Machine-learning estimates, not calculations

{"formula": "Fm-3m NaI(110) on top of Fddd RuAl2(111)", "xc": "ML-predicted r²SCAN+rVV10", "work of separation [J/m²]": 0.47}
{"formula": "Fm-3m TbAs(100) on top of Pca21 PtGeSe(100)", "xc": "ML-predicted r²SCAN+rVV10", "remark": "this method failed a lab check: work of separation", "work of separation [J/m²]": 1.28}
{"formula": "P4/nmm ZrSiS(001) on R-3c Fe2O3(0001)", "xc": "ML-predicted r²SCAN+rVV10", "remark": "this method failed a lab check: work of separation", "work of separation [J/m²]": 0.62}
{"formula": "Pnma Cr3C2(001) on top of R-3m LiCoO2(10-14)", "xc": "ML-predicted r²SCAN+rVV10", "remark": "this method failed a lab check: work of separation", "work of separation [J/m²]": 3.51}
{"formula": "Fm-3m InTe(110) on top of F-43m GaN(110)", "xc": "ML-predicted r²SCAN+rVV10", "remark": "this method failed a lab check: work of separation", "work of separation [J/m²]": 1.21}
{"formula": "Cmcm ScGe(111) on top of Fm-3m Yb(111)", "xc": "ML-predicted r²SCAN+rVV10", "work of separation [J/m²]": 1.85}
{"formula": "Zr(0001) on Mo-ended Mo3Si(110) (A15 structure)", "xc": "ML-predicted r²SCAN+rVV10", "remark": "this method has passed no lab check, and failed one on pairs that react", "work of separation [J/m²]": 4.44}
{"formula": "Pm-3m ZrRu(110) on Pmc21 AlGaN2(010) [wurtzite (10-10)]", "xc": "ML-predicted r²SCAN+rVV10", "remark": "this method failed a lab check: work of separation", "work of separation [J/m²]": 2.84}
{"formula": "R-3m AgScO2(0001) on top of I41/amd SrCu2O2(100)", "xc": "ML-predicted r²SCAN+rVV10", "work of separation [J/m²]": 1.65}
{"formula": "C2/m Nb2Se(100) on top of R-3c GaF3(10-14)", "xc": "ML-predicted r²SCAN+rVV10", "remark": "this method failed a lab check: work of separation", "work of separation [J/m²]": 1.26}
{"formula": "Fm-3m Cu(111) on top of P6/mmm LaGa2(0001)", "xc": "ML-predicted r²SCAN+rVV10", "work of separation [J/m²]": 2.94}
{"formula": "Pnma PdSi(011) on top of Immm K2PtS2(011)", "xc": "ML-predicted r²SCAN+rVV10", "remark": "this method failed a lab check: work of separation", "work of separation [J/m²]": 0.96}
{"formula": "P63/mmc Sr(10-11) on Fm-3m ThN(100)", "xc": "ML-predicted r²SCAN+rVV10", "work of separation [J/m²]": 1.02}
{"formula": "Fm-3m Pb(100) on Imm2 Cu2GeTe3(010)", "xc": "ML-predicted r²SCAN+rVV10", "work of separation [J/m²]": 0.5}
{"formula": "Pnma PtSi(100) on top of P63/mmc PtSn(10-11)", "xc": "ML-predicted r²SCAN+rVV10", "work of separation [J/m²]": 2.6}
{"formula": "Cmcm HfGe2(010) on top of P42/nmc ZrO2(001)", "xc": "ML-predicted r²SCAN+rVV10", "remark": "this method failed a lab check: work of separation", "work of separation [J/m²]": 2.11}